Estimated by a model fitted to DFT

* YbSi₂(112̄1)/Fe(100): ML-r2SCAN+rVV10 work of separation per unit area 4 J m⁻²
* R-3m As(0001) on R-3m Sb2Te2Se(0001): ML-r2SCAN+rVV10 (remark: this method failed a lab check: work of separation) work of separation per unit area 0.26 J m⁻²
* Re(0001) on CaMoO4(001) (scheelite structure): ML-r2SCAN+rVV10 (remark: this method failed a lab check: a work of adhesion's change between two substrates) interface separation energy 1.09 J m⁻²
* ZrNi₃(101̄0)/Ti₆O(0001): ML-r2SCAN+rVV10 work of separation per unit area 5.11 J m⁻²
* ScNi₂(110)/Tc(0001): ML-r2SCAN+rVV10 work of separation per unit area 4.49 J m⁻²
* MnTe(0001)/MgWO₄(110): ML-r2SCAN+rVV10 work of separation per unit area 0.75 J m⁻²
* TiGe₂(111)/Sn₂S₃(001): ML-r2SCAN+rVV10 (remark: this method failed a lab check: work of separation) work of separation per unit area 0.44 J m⁻²
* BaMoO₃(100)/cubic GeTe(100): ML-r2SCAN+rVV10 (remark: this method failed a lab check: work of separation) work of separation per unit area 1.13 J m⁻²
* La₂Zr₂O₇(110)/Li₂Se(110): ML-r2SCAN+rVV10 work of separation per unit area 0.63 J m⁻²
* Ni(111) bonded to molybdenum disilicide-structured MoSi₂(110): ML-r2SCAN+rVV10 (remark: this method has passed no lab check, and failed one on pairs that react) interface separation energy 4.37 J m⁻²
* Fd-3m YPt2(111) on Pm-3m SrHg(100): ML-r2SCAN+rVV10 work of separation per unit area 2.43 J m⁻²
* F-43m YPtSb(100) on P4/nmm LaOBr(001): ML-r2SCAN+rVV10 work of separation per unit area 0.43 J m⁻²
* Pd₃Sn(110)/CaGeN₂(001): ML-r2SCAN+rVV10 (remark: this method failed a lab check: work of separation) work of separation per unit area 2.16 J m⁻²
* Pnma NiGe(011) on I41/amd Mo2N(001): ML-r2SCAN+rVV10 work of separation per unit area 2.49 J m⁻²
* InGaAs₂(100) [zincblende (110)]/ZnIn₂Te₄(100): ML-r2SCAN+rVV10 work of separation per unit area 0.52 J m⁻²
* Pm-3m Ti3InN(100) on Pnma P2O5(100): ML-r2SCAN+rVV10 (remark: this method failed a lab check: work of separation) work of separation per unit area 0.6 J m⁻²
* MoB₂(101̄4)/Pt₂Si(100): ML-r2SCAN+rVV10 work of separation per unit area 3.38 J m⁻²
* Sr₃Sn₂O₇(100)/InP(100): ML-r2SCAN+rVV10 work of separation per unit area 1.03 J m⁻²
* Fe(110) bonded to spinel-structured ZnGa₂O₄(001): ML-r2SCAN+rVV10 (remark: this method failed a lab check: a work of adhesion's change between two substrates) interface separation energy 1.7 J m⁻²
* Na(110) bonded to ruthenium diboride-structured RuB₂(110): ML-r2SCAN+rVV10 (remark: this method has passed no lab check, and failed one on pairs that react) interface separation energy 1.79 J m⁻²
* Pm-3m PaIr3(100) on Pnma Sb2Se3(100): ML-r2SCAN+rVV10 (remark: this method failed a lab check: work of separation) work of separation per unit area 2.71 J m⁻²
* Sc₂Si₂O₇(010)/RuGa₂(001): ML-r2SCAN+rVV10 work of separation per unit area 1.12 J m⁻²
* HfC(100)/BaSnO₃(100): ML-r2SCAN+rVV10 (remark: this method failed a lab check: work of separation) work of separation per unit area 1.62 J m⁻²
* OsAl₂(001)/HfSe₂(0001): ML-r2SCAN+rVV10 work of separation per unit area 0.99 J m⁻²
* Nb₃B₂(100)/Dy(0001): ML-r2SCAN+rVV10 work of separation per unit area 3.48 J m⁻²
* InP(100)/KNbO₃(100): ML-r2SCAN+rVV10 work of separation per unit area 0.68 J m⁻²
* InSe(0001) (P6₃/mmc)/Cu₂S(102): ML-r2SCAN+rVV10 work of separation per unit area 0.44 J m⁻²
* P63/mmc Mg(0001) on F-43m InSb(111)A: ML-r2SCAN+rVV10 (remark: this method failed a lab check: work of separation) work of separation per unit area 0.87 J m⁻²
* Fddd RuAl2(001) on R-3m RbLuS2(0001): ML-r2SCAN+rVV10 work of separation per unit area 0.36 J m⁻²
* tetragonal MoO₂(101)/Zr(0001): ML-r2SCAN+rVV10 work of separation per unit area 4.42 J m⁻²
* TiSi₂(111) (Fddd)/CrN(100): ML-r2SCAN+rVV10 (remark: this method failed a lab check: work of separation) work of separation per unit area 1.44 J m⁻²
* NbRh₃(110)/ZrRh₃(100): ML-r2SCAN+rVV10 work of separation per unit area 5.14 J m⁻²